| Formula | Space group | Functional | CB spin-splitting coefficient α [eV Å] |
|---|---|---|---|
| Na2Lu3Nb3PtO12 | C2/m | ML-r2SCAN+SOC | 0.0000 |